Estimates, from a fitted model

Columns: ML-estimated volume per atom [Å³/atom]; ML-estimated formation enthalpy [eV per atom]
K₂ThBr₆ | 34.6 -2.06
Ag₂UO₄ | 14.49 -1.97
PuNdRu2 | 20.3 -0.26
UCaO4 | 13.30 -3.44
PuSiP2H2O6 | 12.61 -2.39
UIO5 | 16.53 -2.14
K₅.₆₄Na₀.₃₆U₅V₂O₂₃ | 16.36 -2.96
Na2U3I4O20 | 15.68 -1.84